Output of a DFT surrogate for known or invented materials (not simulated directly).

Ge/SiGe (Ge fraction 0.28125) heterojunction, pseudomorphic on Si₀.₅Ge₀.₅(001); ML-HSE06 with spin–orbit coupling (remark: this method failed a lab check); valence band step from Si₀.₇₁₈₇₅Ge₀.₂₈₁₂₅ to Ge 0.66 eV